# Properties predicted by machine learning for known or invented materials (not first-principles results)

Within ML-r2SCAN meta-GGA, lithium sodium uranium fluoride (Li2NaUF6) (space group Fm-3m) is found to have a ρ of 5.23 g/cm3.
YFe11Si (space group Pmma) was studied in ML-r2SCAN meta-GGA, where its ε″(633 nm) equals 21.6.
the Ni-Pt-Cu compound NiPt6Cu (space group C2/m) was studied in ML-DFT (PBEsol), where its E-modulus equals 223 GPa.
Within ML-r2SCAN meta-GGA, the Nb-Mo compound Nb5Mo4 (space group I4/mmm) is found to have a second-order elastic constant C11 of 369 GPa.
iridium zinc silicide (IrZnSi2) (space group Pmc21) was studied in ML-r2SCAN meta-GGA, where its imaginary part of the interband dielectric function at 0.5 eV equals 15.3.
KLaS2 (potassium lanthanum sulfide) (space group P63/mmc) was studied in ML-r2SCAN+SOC, where its r2SCAN band gap with spin-orbit coupling equals 2.97 eV.
Within ML-r2SCAN meta-GGA, nickel boride (NiB2) (space group Fm-3m) is found to have an ε″(633 nm) of 12.8.
the Ca-La-W compound CaLa2W2 (space group Cmcm) was studied in ML-r2SCAN meta-GGA, where its imaginary part of the interband dielectric function at 0.75 eV equals 44.6.
lithium yttrium selenide (LiYSe2) (space group R-3m) was studied in ML-r2SCAN+rVV10, where its in-plane (ab) hole effective mass equals 1.63 m_0.
Within ML-r2SCAN+rVV10, B18H16O6 (space group P-1) is found to have a ρ of 1.46 g/cm3.
Within ML-r2SCAN+rVV10, K2CaMgSb2 (space group P1) is found to have a DOS effective mass m*_DOS (holes) of 2.75 m_0.
Within ML-r2SCAN meta-GGA, lithium copper silver fluoride (LiCu2Ag3F12) (space group I-4) is found to have a width of the hyperbolic region of 0.190 eV.
Within ML-r2SCAN meta-GGA, a neutral oxygen vacancy (V_O) in HgSiO3 (space group C2/c) (O-rich) is found to have an E_f (unrelaxed) of 4.45 eV.
nickel gallium germanide (Ni9GaGe2) (space group P4/mmm) was studied in ML-r2SCAN meta-GGA, where its percentage of solar radiation absorbed by an opaque slab equals 33.0 %.
Within ML-r2SCAN meta-GGA, K3CaSc3Tl6GeF22 (space group Fm-3m) is found to have a mean energy of the longitudinal polar phonons of 30.7 meV.
rubidium silver uranium telluride (RbAgUTe3) (space group Cmcm) was studied in ML-r2SCAN+rVV10, where its maximum integrated spin magnetization within an atomic sphere equals 2.23 μB.
cadmium zinc beryllium telluride (CdZn2BeTe4) (space group I-42m) was studied in ML-r2SCAN+rVV10, where its predicted lowest direct bandgap including spin-orbit interaction equals 1.75 eV.
Within ML-HSE06+D3, Rb7AsSe2 (space group P63/mmc) is found to have an atomic volume of 38.9 Å^3/atom.
barium osmium oxide (Ba2Os2O7) (space group Fd-3m) was studied in ML-r2SCAN+U, where its ρ equals 8.27 g/cm3.
Within ML-r2SCAN+rVV10, SbPTe (space group P1) is found to have an energy spacing of the two uppermost valence bands of 0.302 eV.
Ca4N2HBr (space group R-3m) was studied in ML-r2SCAN meta-GGA, where its vibrational free energy at 50 K equals 54.9 meV/atom.
Within ML-r2SCAN meta-GGA, the V-Ir compound V11Ir (space group Immm) is found to have a transverse wave speed cT of 2.59 km s⁻¹.
Within ML-r2SCAN meta-GGA, the Y-Ru-Zn compound YRuZn (space group Pnma) is found to have an electrical resistivity times electron MFP of 18.3 ×10⁻¹⁶ Ω m².
Within ML-r2SCAN+rVV10, Ti (0001) on top of wolframite-structured MgWO4 (−111) is found to have an equilibrium interfacial distance d0 of 1.01 Å.
Within ML-r2SCAN meta-GGA, niobium iron boride (Nb2Fe21B6) (space group P-6m2) is found to have an imaginary part of the interband dielectric function at 3 eV of 17.5.
Within ML-r2SCAN meta-GGA, barium silver hafnium selenide (BaAg2HfSe4) (space group I222) (at 300 K) is found to have a 90% quantile of the κL-weighted phonon frequency distribution of 99 cm⁻¹.
A (011) slab of Mn-Al-Sn compound MnAl2Sn (space group P1) was studied in ML-r2SCAN meta-GGA, where its mean in-plane tensile surface stress equals 0.60 N/m.
Within ML-r2SCAN meta-GGA, LaYPd10 (space group Pmmm) is found to have a worst-axis ρ0λ of 16.6 ×10⁻¹⁶ Ω m².
strontium molybdenum oxide (Sr2Mo3O8) (space group P63mc) was studied in ML-r2SCAN+U, where its hole Fröhlich coupling constant equals 5.8.
Within ML-r2SCAN+rVV10 and r2SCAN, rubidium barium protactinium sulfide (Rb3Ba2PaS6) (space group C2/m) is found to have a mean energy of the longitudinal polar phonons of 29.9 meV.
Within ML-r2SCANh, SrAg7FeP7F48 (space group C2/m) is found to have a magnetization of 0.054 T.
Within ML-r2SCAN meta-GGA, the Sc-Mg-Zn compound ScMgZn3 (space group Cmcm) is found to have a minimum plasma frequency of 2.85 eV.